Values estimated by a neural network for possibly hypothetical materials

We ran ML-r2SCAN on Y4SiO8 (space group Pnma) and found that its elastic stiffness C44 is 55 GPa.
When AgSnSb (silver tin antimonide) (space group P4/nmm) is calculated with ML-r2SCAN, the elastic stiffness C44 is 10 GPa.